{"formula": "C(0001) (graphite type) covered by V(110)", "xc": "ML-r2SCAN+rVV10", "remark": "this method failed a lab check", "work of separation W_sep [J/m²]": 1.69}
{"formula": "molybdenum disilicide-structured MoSi2(001) covered by Fe(110)", "xc": "ML-r2SCAN+rVV10", "remark": "this method failed a lab check", "work of separation W_sep [J/m²]": 4.28}
{"formula": "Co(0001) on MoO2(100) (tugarinovite structure)", "xc": "ML-r2SCAN+rVV10", "remark": "this method failed a lab check", "work of separation W_sep [J/m²]": 1.93}
{"formula": "C40-structured TaSi2(10−11) covered by Mg(0001)", "xc": "ML-r2SCAN+rVV10", "remark": "this method failed a lab check", "work of separation W_sep [J/m²]": 2.01}
{"formula": "TiO2-terminated cubic perovskite-structured SrTiO3(001) covered by Os(0001)", "xc": "ML-r2SCAN+rVV10", "remark": "this method failed a lab check", "work of separation W_sep [J/m²]": 1.76}
{"formula": "wurtzite-structured AlN(10−10) covered by Ca(001)", "xc": "ML-r2SCAN+rVV10", "remark": "this method failed a lab check", "work of separation W_sep [J/m²]": 1.58}
{"formula": "β-YF3-structured YF3(001) covered by K(110)", "xc": "ML-r2SCAN+rVV10", "remark": "this method failed a lab check", "work of separation W_sep [J/m²]": 0.53}
{"formula": "γ-LiAlO2-structured LiAlO2(100) covered by Ga(010)", "xc": "ML-r2SCAN+rVV10", "remark": "this method failed a lab check", "work of separation W_sep [J/m²]": 0.32}
{"formula": "In(101) on Ta2Si(112) (CuAl2 structure)", "xc": "ML-r2SCAN+rVV10", "remark": "this method failed a lab check", "work of separation W_sep [J/m²]": 2.37}
{"formula": "fluorite-structured CaF2(110) covered by Ga(010)", "xc": "ML-r2SCAN+rVV10", "remark": "this method failed a lab check", "work of separation W_sep [J/m²]": 0.37}
{"formula": "orthorhombic perovskite-structured CaTiO3(100) covered by Rh(111)", "xc": "ML-r2SCAN+rVV10", "remark": "this method failed a lab check", "work of separation W_sep [J/m²]": 1.24}
{"formula": "V-terminated cubic perovskite-structured SrVO3(001) covered by Pt3Sn(111)", "xc": "ML-r2SCAN+rVV10", "remark": "this method failed a lab check", "work of separation W_sep [J/m²]": 1.18}
{"formula": "sinoite-structured Si2N2O(110) covered by Ir(001)", "xc": "ML-r2SCAN+rVV10", "remark": "this method failed a lab check", "work of separation W_sep [J/m²]": 2.47}
{"formula": "rock salt-structured KCl(001) covered by Ir(001)", "xc": "ML-r2SCAN+rVV10", "remark": "this method failed a lab check", "work of separation W_sep [J/m²]": 0.54}
{"formula": "N-terminated antiperovskite-structured Ti3AlN(111) covered by Mo(110)", "xc": "ML-r2SCAN+rVV10", "remark": "this method failed a lab check", "work of separation W_sep [J/m²]": 4.69}
{"formula": "Ni(111) on Nb2O5(100) (B-type pentoxide structure)", "xc": "ML-r2SCAN+rVV10", "remark": "this method failed a lab check", "work of separation W_sep [J/m²]": 1.28}
{"formula": "MgB-terminated aluminium diboride-structured MgB2(10−14) covered by Cu(001)", "xc": "ML-r2SCAN+rVV10", "remark": "this method failed a lab check", "work of separation W_sep [J/m²]": 2.62}
{"formula": "fluorite-structured SrF2(110) covered by TiN(001)", "xc": "ML-r2SCAN+rVV10", "remark": "this method failed a lab check", "work of separation W_sep [J/m²]": 0.67}
{"formula": "RuAl(110) on VN(110) (rock salt structure)", "xc": "ML-r2SCAN+rVV10", "remark": "this method failed a lab check", "work of separation W_sep [J/m²]": 3.77}
{"formula": "orthorhombic perovskite-structured LaScO3(010) covered by Al3Sc(111)", "xc": "ML-r2SCAN+rVV10", "remark": "this method failed a lab check", "work of separation W_sep [J/m²]": 1.55}
{"formula": "Al-terminated 211 MAX-structured V2AlC(0001) covered by Au(111)", "xc": "ML-r2SCAN+rVV10", "remark": "this method failed a lab check", "work of separation W_sep [J/m²]": 3.06}
{"formula": "C40-structured TaSi2(11−21) covered by Tl(0001)", "xc": "ML-r2SCAN+rVV10", "remark": "this method failed a lab check", "work of separation W_sep [J/m²]": 1.39}
{"formula": "TiO2(110) (brookite type) covered by Sb(0001)", "xc": "ML-r2SCAN+rVV10", "remark": "this method failed a lab check", "work of separation W_sep [J/m²]": 0.32}